# Learned estimates of DFT results for possibly hypothetical materials (not simulated directly)

1. Fd-3m La2Sn2O7(100) on Fm-3m Cu(111), fit 4: ML-r2SCAN+rVV10 (remark: this method failed a lab check) separation work 1.5 J/m²
2. Pna21 ZnGeN2(010) on P63/mmc MnTe(0001): ML-r2SCAN+rVV10 (remark: this method failed a lab check) separation work 0.9 J/m²
3. film of CaSb2O6(10-11) on BaMg2As2(0001): ML-r2SCAN+rVV10 (remark: this method failed a lab check) separation work 1.5 J/m²
4. film of tetragonal MoO2(101) on RhSi(110): ML-r2SCAN+rVV10 (remark: this method failed a lab check) separation work 2.0 J/m²
5. film of hexagonal CuAlO2(10-10) on rhombohedral Al2O3(01-12): ML-r2SCAN+rVV10 (remark: this method failed a lab check) separation work 1.1 J/m²
6. film of SnNb2O6(100) on Cu(110), coincidence cell 4: ML-r2SCAN+rVV10 (remark: this method failed a lab check) separation work 1.1 J/m²
7. I4/mcm W5Si3(101) on Fm-3m Au(100): ML-r2SCAN+rVV10 (remark: this method failed a lab check) separation work 3.2 J/m²
8. F-43m LiAlGe(110) on Fd-3m Ge(100): ML-r2SCAN+rVV10 (remark: this method failed a lab check) separation work 1.6 J/m²
9. film of CaO(100) on ZrSe2(0001): ML-r2SCAN+rVV10 (remark: this method failed a lab check) separation work 0.4 J/m²
10. film of RbTbSe2(0001) on SnSe2(0001): ML-r2SCAN+rVV10 (remark: this method failed a lab check) separation work 0.4 J/m²
11. film of Ba4As2O(110) on tetragonal BaTiO3(110): ML-r2SCAN+rVV10 (remark: this method failed a lab check) separation work 0.7 J/m²
12. film of MgCl2(0001) on CuAlSe2(110): ML-r2SCAN+rVV10 (remark: this method failed a lab check) separation work 0.1 J/m²
13. film of Ni3Sn4(100) on SnO2(100): ML-r2SCAN+rVV10 (remark: this method failed a lab check) separation work 1.6 J/m²
14. P42/mnm MoO2(100) on C2/c BiVO4(110), fit 2: ML-r2SCAN+rVV10 (remark: this method failed a lab check) separation work 0.6 J/m²
15. R-3c LaAlO3(10-14) on C2/m In2Ge2O7(110): ML-r2SCAN+rVV10 (remark: this method failed a lab check) separation work 1.8 J/m²
16. I4/mmm La2BiO2(103) on P63/mmc Hf(0001): ML-r2SCAN+rVV10 (remark: this method failed a lab check) separation work 2.2 J/m²
17. film of TaO2(100) on AlSb(110): ML-r2SCAN+rVV10 (remark: this method failed a lab check) separation work 1.0 J/m²
18. Pnma CuSbS2(001) on C2/m Ga2O3(100): ML-r2SCAN+rVV10 (remark: this method failed a lab check) separation work 0.4 J/m²
19. film of LaCu2(10-11) on Sm(0001): ML-r2SCAN+rVV10 (remark: this method failed a lab check) separation work 2.1 J/m²
20. film of K2Se(111) on Ba3V2O8(0001): ML-r2SCAN+rVV10 (remark: this method failed a lab check) separation work 0.6 J/m²
21. P42/mmc PtS(101) on Pmc21 AlInN2(010) [wurtzite (10-10)]: ML-r2SCAN+rVV10 (remark: this method failed a lab check) separation work 1.7 J/m²
22. film of YPd3(111) on PtSi(011): ML-r2SCAN+rVV10 (remark: this method failed a lab check) separation work 3.1 J/m²
23. film of CaSe(100) on GdInO3(10-10): ML-r2SCAN+rVV10 (remark: this method failed a lab check) separation work 1.0 J/m²
24. R-3 NiTiO3(10-11) on R-3m NaTmS2(10-14): ML-r2SCAN+rVV10 (remark: this method failed a lab check) separation work 1.1 J/m²